At the ML-r²SCAN with HSE06's shift level, a-ZnSb4 (remark: a learned potential made the glass; this method failed a lab check) shows a predicted Tauc optical gap of 0.4 eV.
At the ML-r²SCAN with HSE06's shift level, amorphous barium-tellurium (13 at.% Ba and 87 at.% Te) (remark: a learned potential made the glass; this method failed a lab check) shows a predicted Tauc optical gap of 0.8 eV.
According to ML-r²SCAN with HSE06's shift, a-Ga32.8W4.5O62.7 (remark: a learned potential made the glass; this method failed a lab check) has a predicted Tauc optical gap of 4.0 eV.
At the ML-r²SCAN with HSE06's shift level, amorphous Zr34Te35Fe24Al7 oxide (remark: a learned potential made the glass; this method failed a lab check) shows a predicted Tauc optical gap of 3.9 eV.